Surrogate-model predictions

alpha-Al2O3, Fe(Al)-Co(i) / surrogate HSE06 (remark: shallow levels aren't counted) / ε(2-/3-) − E_v: 7.86 eV
beta-Si3N4, Na(Si)-Vac(Si) / ML-HSE06 / binding energy for Na(Si)⁰ + Vac(Si)⁰ -> (Na(Si)–Vac(Si))⁰ (positive means attraction): 3.13 eV